Predictions of a model fitted to DFT for real and hypothetical materials (not first-principles results).

With an ML model of a dielectric-dependent hybrid + SOC, we obtain for the LaLuO₃/SrₓPb₁₋ₓHfO₃ (x = 0.5) heterojunction, coherently strained to (001)-oriented CaZrO₃ (remark: this method failed a lab check) a conduction band offset (Sr₀.₅Pb₀.₅HfO₃ relative to LaLuO₃) of -2.4 eV.

Calculations on Ti3MnGa2C2 (P3m1) with ML-r2SCAN yield a predicted band gap of 0.0 eV.

Calculations on amorphous Zr52Y48 with ML-r2SCAN (remark: a learned potential made the glass; the modulus is about 15% above a fully relaxed glass's) yield a Young's modulus of elasticity of 47 GPa.

With ML-r2SCAN+rVV10, we obtain for a neutral vacant sulfur site in ScIrS₃ (R-3) (S-rich limit) a ΔEf of 3.1 eV.

With ML-r2SCAN, we obtain for amorphous Mo16Zr65W19 (remark: a learned potential made the glass; the modulus is about 15% above a fully relaxed glass's) a Young's modulus of elasticity of 82 GPa.

With ML-r2SCAN with HSE06's shift, we obtain for amorphous Ni51Hf30Ge19 oxide (remark: a learned potential made the glass; this method failed a lab check) a predicted optical band gap Eg from the Tauc plot of 4.6 eV.

With ML-r2SCAN+rVV10, we obtain for non-crystalline (Y₂O₃)₀.₄₆(ZrO₂)₀.₅₄ (remark: a learned potential made the glass) a density ρ of 5.3 g/cm^3.

Calculations on MgGa₂O₄(001) with a Ni(111) overlayer with ML-r2SCAN+rVV10 (remark: this method failed a lab check) yield a separation work of 1.1 J/m2.